Estimates, from a fitted model

For each compound: ML-estimated modulus of compression [gigapascals]; ML-estimated atomic volume Ω [Å³]; ML-estimated Debye temperature [K]
Bi0.96Rh0.04O2 | 80 14.3 255
cubic Ta0.01Nb0.99 (Im-3m) | 172 18.1 268
ScAsO4 | 175 11.3 584
Ca0.6Ba0.4F2 | 67 15.7 377
Co5Si3 | 208 11.1 522
SrYSn4N7 | 148 13.9 446
Si2P2S6 | 18.5 22 247
Mo3BGe | 261 13.3 447
SrGe2SeO8 | 64 13.8 370
Na2CS | 23.9 20 286
hexagonal Mn2Li (P63/mmc) | 65 14.0 405
Mg2Tm2S5 | 68 22 309
CeAsIr | 114 20 232
V0.99Ru0.01C0.88 | 268 9.6 867
Ge0.92Al0.08 | 69 22 329
Lu2Si4N6C | 179 11.4 639
AgVS3 | 67 17.6 262
MgFeO2 | 153 9.9 622
As4PH4BrO6 | 20.4 14.9 226
NdH2I3 | 19.3 29 145
Ba(NH3)2Br2 | 21.0 14.7 227
Be3Fe4Si2.97Ge0.03SO12 | 128 12.1 564
rhombohedral In2SnTe4 (R-3m) | 30.1 32 166
VKO | 51 17.4 336
TaTe | 53 24 183
MgRh2 | 158 15.3 323
Rb2Sb2S6 | 16.0 29 172
Fe0.13Zn1.87SiO4 | 132 12.5 450
Y2Se3 | 55 28 246
GeP4Sb2Zn7 | 68 21 309
hexagonal Si0.95Fe0.05C1.017B0.015 (P63mc) | 200 10.6 990
Co8Cr | 168 11.3 476